Learned estimates of DFT results for materials that may not exist

Compound & Symmetry & Functional & Cohesive energy per atom [eV/atom] \\
\hline
Ca$_{3}$Hf$_{21}$Sb$_{8}$W$_{4}$ & R$\bar{3}$m, rhombohedral & ML-r²SCAN & 5.76 \\
SrZrVTaN4 & R3m & ML-r²SCAN & 6.30 \\
AgNp2SbTe4 & P2/m & ML-r2SCAN+rVV10 & 4.00 \\
MnNi$_{2}$Rh$_{2}$Ti & Cm & ML-r²SCAN & 5.11 \\
Sc$_{10}$Ti$_{7}$AlIn$_{12}$Au$_{2}$ & P$\bar{6}$m2, hexagonal & ML-r²SCAN & 3.98 \\
LaRh$_{10}$Bi & Pmmm, orthorhombic & ML-r²SCAN & 5.24 \\
TiMoAl$_{2}$Si$_{2}$ & Amm2, orthorhombic & ML-r²SCAN & 4.92 \\
Na2MgPb2S6 & C2/m & ML-r2SCAN+rVV10 & 3.44 \\
Zn$_{2}$O(CN$_{2}$) & R3m, rhombohedral & ML-r2SCAN+rVV10 & 4.54 \\
Ba$_{2}$MgGa$_{6}$O$_{12}$ & Amm2, orthorhombic & ML-r2SCAN+rVV10 & 5.23 \\
Y$_{4}$As$_{2}$Sb & I$\bar{4}$2d, tetragonal & ML-r2SCAN+rVV10 & 5.14 \\
HfZrAu$_{2}$ & P4mm, tetragonal & ML-r²SCAN & 5.33 \\
CaMnRuBi$_{2}$ & R3m, rhombohedral & ML-r²SCAN & 3.51 \\
Sn$_{6}$GeAu$_{2}$N & P4/mmm, tetragonal & ML-r²SCAN & 3.40 \\
Mg$_{2}$CuBiB$_{2}$Mo$_{2}$O$_{13}$ & P$\bar{1}$, triclinic & ML-r²SCAN & 5.53 \\
CaCoRuAs$_{2}$ & P4/nmm, tetragonal & ML-r²SCAN & 4.38 \\